Rough figures, taken from calculations and perturbed at random.

For the silicon–strontium complex (Si<sub>Hf</sub>–Sr<sub>Hf</sub>) in HfO<sub>2</sub> (hafnia) (Pca2<sub>1</sub>) (remark: the host may rearrange around Si_Hf–Sr_Hf(0)), we find the approximate DFT-HSE06 binding energy for neutral pair from neutral constituents (energy released on pairing) to be 2.17 eV.
The entry for tetragonal HfO<sub>2</sub>(001) with a tetragonal Rb<sub>2</sub>HgO<sub>2</sub>(001) overlayer records the approximate r²SCAN+rVV10 with HSE06 band edges CBM of the film relative to the substrate as about 1.7 eV.
For the ΔE<sub>seg</sub> (GaN bulk → interface) for substitutional Bi on the N site at the AlN/GaN(0001) interface (2D concentration of 0.71×10¹⁴ atoms per cm²), the approximate DFT-r2SCAN value is 0.0 eV.
The table lists the approximate DFT-r2SCAN impurity energy at the interface relative to the Ge interior for Ge on (001)-oriented Si<sub>0.25</sub>Ge<sub>0.75</sub> with C occupying Ge or Si lattice sites at the interface (2D concentration of 1.59×10¹⁴ atoms per cm²) (remark: the alloy is an ordered stand-in) as 0.0 eV.
With approximate DFT-r2SCAN, the segregation energy per point defect for the Σ3 twist (110) copper grain boundary with an impurity S atom occupying interstice 1 is -0.79 eV.
With approximate r²SCAN+rVV10 with HSE06 band edges, the VBM of the bottom layer relative to the top layer for MgAl2Se4 on Bi2Se3 (remark: unreliable, as it has next to no gap; this method failed a lab check: barrier for holes) is -0.47 eV.
The approximate r²SCAN+rVV10 work of interfacial separation for Fm-3m Co2MnSi(211) on I4/mmm TiGa3(101) is 3.40 J/m2.
In the approximate r²SCAN+rVV10 with HSE06 band edges description of cubic NbFeSb(100) with an orthorhombic Sr<sub>2</sub>Nb<sub>2</sub>O<sub>7</sub>(010) overlayer, the CBM of the film relative to the substrate is about -0.76 eV.
In the case of S on C's site next to a vacancy of C in 4H-SiC (P63mc), the binding energy for neutral pair from neutral constituents (energy released on pairing) from approximate DFT-HSE06 is 2.75 eV.
The entry for vanadium migration by the vacancy mechanism in Cu (Fm-3m, fcc, on Cu's site, paired with a vacancy of Cu) records the approximate DFT-r2SCAN activation energy for diffusion as 1.84 eV.
In the case of a-Ti<sub>0.50</sub>Si<sub>0.50</sub>/Si interface model 22 with Ga_Si in plane 3 (site 2, 4 Si in the first shell), the n-SBH change from approximate r²SCAN (VASP, relaxed) is about 0.62 eV.
In this work, the (-/0) defect level above the top of the valence band for Ti on Hf's site next to Zr on Hf's site in monoclinic HfO2 (P21/c) at the approximate PBE0 level is about 4.1 eV.
In the case of Si on Al's site next to Zr on Al's site in wurtzite AlN (P63mc) (remark: the host may rearrange around Si_Al–Zr_Al(-1); the host may rearrange around Si_Al–Zr_Al(-2)), the (2-/-) defect level above the top of the valence band from approximate DFT-r2SCAN is about 5.14 eV.
Within the approximate DFT-HSE06 approximation, the CBM of GaAs relative to Ge for the interface between the GaAs film and the Ge(001) substrate takes the value -0.2 eV.
At the approximate DFT-r2SCAN level, the energy of the lowest-lying structure found with net charge +1 and pair distance 3.22 Å, referenced to the closest pair for the calcium–vacancy complex (Ca<sub>Al</sub>–v<sub>O</sub>) in sapphire (aluminum oxide) is about 1.4 eV.
